These calculated values have been blurred a little, so none is exact

diamond cubic Si (Fd-3m), vacancy on the silicon site beside bismuth replacing a silicon atom | approximate HSE06 | +1/0 thermodynamic level below the CBM: 0.79 eV
Hf0.5Zr0.5O2 in hafnia's polar orthorhombic form, with Hf and Zr in alternate (001) planes, first-neighbour pair formed by N occupying one O site and Ga on the Hf sublattice | approximate HSE06 (remark: Ga_Hf–N_O(+6) may not be converged; the host may rearrange around Ga_Hf(+1); the host may rearrange around N_O(+7); N_O(+7) may not be converged) | complex binding energy with E_F at the host's own trapped hole's level: 1.72 eV
wurtzite GaN, B on Ga's site next to Mg on Ga's site | approximate HSE06 | neutral-state association energy: 0.95 eV
Ge (Fd-3m), interstitial Sb diffusion, diamond-cubic, charge +1 | approximate HSE06 | migration energy (in all three dimensions): 0.49 eV